Q: What does ML-HSE06 with spin–orbit coupling give for an Al0.3125Ga0.6875N/In0.125Al0.375Ga0.5N heterostructure, strained to Al0.625Ga0.375N (10−10) (remark: this method failed a lab check)?
A: The electron barrier from the first layer into the second is -0.34 eV.

Task: estimate the ML-r2SCAN+rVV10 with HSE06 band edges result for Sn(100) on ZrO2(101) (tetragonal zirconia structure).
Answer: electron barrier 1.46 eV

Task: estimate the ML-r²SCAN result for Nb2TaRbO8 (Cmmm, no. 65).
Answer: electronic permittivity 4.74

Task: estimate the ML-r²SCAN result for the V8Nb3TaO24(11-2) surface (P1, no. 1) (from the bulk band edges).
Answer: ionization potential 5.39 eV